Surrogate-model predictions for possibly hypothetical materials (not calculations):

* amorphous Be0.9Sm0.1O1.05 on 4H-SiC: ML-r2SCAN with hybrid band edges (remark: a learned potential made the glass; this method failed a lab check; 4f levels left out) electron barrier height 1.67 eV
* (Ca,Ge)O_x-inserted amorphous SiO2/HfO2 (inserted cations: 50% Ca, 50% Ge): ML-DFT-r2SCAN (remark: a learned potential made the glass; this method failed a lab check; the HfO2 is largely crystalline) gate threshold voltage shift -0.467 V
* Si0.6875Ge0.1875Sn0.125–Ge heterointerface on Si0.25Ge0.75(001): ML-HSE06 + SOC (remark: this method failed a lab check) valence-band offset (Si0.6875Ge0.1875Sn0.125 minus Ge) -0.39 eV
* GaPd2Mg in Fm-3m, (331) surface: an ML model of the study of adsorption in HSE06+D4 (starting from r2SCAN's structures) ΔE_ads(NH3) at the HSE06-D4 level -0.88 eV
* film of Cmcm ScSi (001) on Fm-3m LaSe (100): ML-r2SCAN+rVV10 (remark: this method failed a lab check) ideal work of separation (W_sep) 1.27 J/m2
* AlBe2CuS4 in I-4, Al/Cu site exchange, charge: 0: ML-DFT-r2SCAN site-exchange energy for two neighboring atoms 1.40 eV
* film of Cmc21 Si2N2O (110) on I-42d CuInS2 (110): ML-r2SCAN+rVV10 (remark: this method failed a lab check) ideal work of separation (W_sep) 1.18 J/m2
* Zn5Ti4Sc in P4/mmm: ML-DFT-r2SCAN ΔH_f -0.26 eV per atom